# Values estimated by a neural network

With ML-r²SCAN, we obtain for La$_2$SbS$_5$ (P$\bar{1}$, no. 2) a heat of formation with spin-orbit effects included of -1.65 eV/atom.
Calculations on Cr$_{32}$N$_3$ (P2/m, no. 10) with ML-r²SCAN yield a heat of formation with spin-orbit effects included of -0.05 eV/atom.
Calculations on Eu2TeAsPWO12 (Pbcm) with ML-r2SCAN+U yield a heat of formation with spin-orbit effects included of -2.38 eV/atom.
With ML-r²SCAN, we obtain for InZnRh (C2, no. 5) a heat of formation with spin-orbit effects included of -0.35 eV/atom.